glassy Ge<sub>3</sub>O<sub>8</sub>Te<sub>89</sub> | ML-r²SCAN with HSE06's shift (remark: a learned potential made the glass; this method failed a lab check) | predicted Tauc gap 0.6 eV